cubic Nb$_{2}$ReFe [Fm$\bar{3}$m] was studied in ML-r2SCAN, where its bulk modulus equals 221 GPa.
monoclinic Ba$_{2}$Ta$_{2}$S$_{7}$ [C2/m] was studied in ML-r2SCAN, where its shear modulus equals 7 GPa.
amorphous Ga–Ge–Se (8 at.% Ga, 7 at.% Ge and 85 at.% Se) was studied in ML-HSE06 (remark: a learned potential made the glass), where its estimated gap without tail states equals 2.1 eV.
Within ML-r2SCAN, rhombohedral LaNiAl$_{4}$Ge$_{2}$ [R$\bar{3}$m] is found to have an estimated band gap of 0.0 eV.
Zr2Ni on diamond(111) was studied in ML-r2SCAN with HSE06 band edges (remark: this method failed a lab check), where its electron barrier equals 4.1 eV.
Within ML-r2SCAN+rVV10, monoclinic InSCl [C2/m] is found to have a shear modulus of 13 GPa.
monoclinic NiVPdCl$_{6}$ [C2/c] was studied in ML-HSE06, where its estimated band gap equals 2.3 eV.
Within ML-r2SCAN, orthorhombic Y$_{2}$RuInGa$_{4}$ [Amm2] is found to have a shear modulus of 52 GPa.
amorphous Te–H (87 at.% Te and 13 at.% H, 2.722 g/cc) was studied in ML-r2SCAN+rVV10 (remark: a learned potential made the glass), where its Young's modulus equals 37 GPa.
Li4Al3Ge3O12At [P-43n] (at 300 K) was studied in ML-r2SCAN, where its isotopically pure lattice thermal conductivity equals 5 W/(m K).
a GaN channel with an a-Zr$_{0.8}$Y$_{0.2}$O$_{1.9}$ dielectric was studied in ML-r2SCAN with hybrid band edges (remark: a learned potential made the glass; this method failed a lab check), where its electron barrier equals 1.4 eV.
triclinic Ni$_{7}$PdPt$_{3}$ [P1] was studied in ML-r2SCAN, where its estimated band gap equals 0.0 eV.
Within ML-HSE06 with spin–orbit coupling, an In$_{0.6875}$Al$_{0.3125}$As$_{0.5625}$P$_{0.4375}$/In$_{0.625}$Ga$_{0.375}$P heterostructure, (110) orientation, at the in-plane lattice constant of Ge (remark: this method failed a lab check) is found to have a hole barrier from the first layer into the second of 0.3 eV.
In0.5Ga0.5P/Hg0.4375Zn0.5625Se0.125Te0.875 on InP(001) was studied in ML-HSE06 with spin–orbit coupling (remark: this method failed a lab check), where its hole barrier from the first layer into the second equals -0.6 eV.
The (100) surface of Al2InBiPbO9 [Pmm2] was studied in ML-r2SCAN, where its adsorption energy of H by r2SCAN equals -2.8 eV.
Within ML-HSE06, the (11-1) surface of AlB3O6 [P21/c] (from the bulk band edges) is found to have an ionization energy of 9.1 eV.